Estimated by a model fitted to DFT

Pbam Ru5Si3(100) on P-421c Pd4Se(100)
functional: surrogate r²SCAN+rVV10
work of separation: 3.99 J/m²

P-62m Pt2Ge(11-21) on Fm-3m Ni(100)
functional: surrogate r²SCAN+rVV10
work of separation: 3.7 J/m²

BaNb4O6(001) (P4/mmm) with a LaSb(100) (Fm-3m) overlayer
functional: surrogate r²SCAN+rVV10
work of separation: 0.93 J/m²

WB2(0001) (P63/mmc) with a Ta2N(0001) (P-31m) overlayer
functional: surrogate r²SCAN+rVV10
work of separation: 7.28 J/m²